Surrogate-model predictions

bixbyite Sc2O3, interstitial Li atom paired with Mg substituting for Sc (Li_{i}–Mg_{Sc}); estimated HSE06; pair binding energy (neutral pair from neutral constituents, > 0 is attractive) 5.38 eV
zinc-blende ZnS (F-43m), Sb on Zn's site next to interstitial Fe; ML-predicted HSE06; pair binding energy (Fermi level at the valence band maximum, > 0 is attractive) -0.93 eV
rutile SnO2 (P4_2/mnm, #136), interstitial Cu atom paired with Te substituting for O (Cu_{i}–Te_{O}); ML-estimated HSE06; pair binding energy ((Te_{O}–Cu_{i})^6+ from Te_{O}^4+ + Cu_{i}^2+, > 0 is attractive) -1.82 eV
fluorite-type CaF2, N_{i} diffusion, q = 0; ML-estimated r2SCAN; migration barrier 0.89 eV